Surrogate-model predictions

The Zr-C pair (Zr$_{Mo}$–C$_{S}$) in 2H-molybdenum disulfide was studied in surrogate HSE06 hybrid DFT, where its binding energy (positive if they attract) (C_S(0) + Zr_Mo(-2) + h⁺ → C_S–Zr_Mo(-1)) equals 0.6 eV. Br on As's site next to a vacancy of As in zinc-blende GaAs in F-43m was studied in estimated HSE06 hybrid DFT, where its binding energy (positive if they attract) (Fermi level at mid-gap) equals 0.82 eV. The Zn-Cd pair (Zn$_{Ca}$–Cd$_{Ca}$) in α-calcium fluoride was studied in ML-estimated HSE06 hybrid DFT (remark: shallow levels aren't counted), where its transition level above valence band (+2/+1) equals 0.83 eV. Within ML-estimated HSE06 hybrid DFT, B on Zr's site next to Ge on Zr's site in monoclinic ZrO2 in P21/c (remark: shallow levels aren't counted) is found to have a transition level above valence band (0/-1) of 1.12 eV. The O-Hf pair (O$_{i}$–Hf$_{B}$) in hexagonal boron nitride was studied in surrogate HSE06 hybrid DFT, where its binding energy (positive if they attract) (Hf_B(+1) + O_i(-2) → Hf_B–O_i(-1)) equals 4.15 eV. Within ML-predicted HSE06 hybrid DFT, the C-Ge pair (C$_{i}$–Ge$_{C}$) in 4H-silicon carbide is found to have a binding energy (positive if they attract) (Ge_C(+1) + C_i(+2) → Ge_C–C_i(+3)) of 0.92 eV. Within ML-r2SCAN meta-GGA, vanadium migration by the interstitial mechanism in WSe2 in P63/mmc (bulk 2H, charge +1) is found to have a migration barrier of 1.18 eV. Within ML-HSE06 hybrid DFT, the Ta-N pair (Ta$_{Al}$–N$_{O}$) in theta-alumina in C2/m, #12 is found to have a binding energy (positive if they attract) (N_O(-1) + Ta_Al(+1) → N_O–Ta_Al(0)) of 1.24 eV. Within estimated HSE06 hybrid DFT, the H-Ti pair (H$_{i}$–Ti$_{Hf}$) in m-hafnium oxide (remark: shallow levels aren't counted) is found to have a transition level above valence band (0/-2) of 4.39 eV. The Sn-F pair (Sn$_{Ti}$–F$_{O}$) in rutile titanium dioxide was studied in ML-HSE06 hybrid DFT (remark: shallow levels aren't counted), where its transition level below conduction band (+1/0) equals 0.34 eV. Interstitial F next to interstitial O in wurtzite ZnO in P63mc was studied in surrogate HSE06 hybrid DFT, where its binding energy (positive if they attract) (F_i(0) + O_i(+1) → F_i–O_i(+1)) equals 1.44 eV. Within surrogate HSE06 hybrid DFT, Fe on Al's site next to Mg on Al's site in wurtzite AlN in P63mc (remark: shallow levels aren't counted) is found to have a transition level above valence band (+1/0) of 0.17 eV. The Na-K pair (Na$_{Hf}$–K$_{Zr}$) in HZO in Pc, #7 (modeled as an ordered alloy) was studied in ML-estimated HSE06 hybrid DFT (remark: shallow levels aren't counted), where its transition level above valence band (-4/-6) equals 2.5 eV. The Sr-Sb pair (Sr$_{Mg}$–Sb$_{Mg}$) in periclase (magnesium oxide) was studied in surrogate HSE06 hybrid DFT, where its binding energy (positive if they attract) (between neutral defects) equals 0.19 eV. Within ML-HSE06 hybrid DFT, the S-N pair (S$_{O}$–N$_{O}$) in hexagonal lanthanum oxide in P$\bar{3}$m1, #164 is found to have a binding energy (positive if they attract) (N_O(+1) + S_O(+2) → N_O–S_O(+3)) of 1.62 eV. Within ML-HSE06 hybrid DFT, the C-B pair (C$_{O}$–B$_{Ge}$) in α-quartz germanium dioxide in P3$_{1}$21, #152 (remark: shallow levels aren't counted) is found to have a transition level above valence band (-2/-3) of 5.44 eV.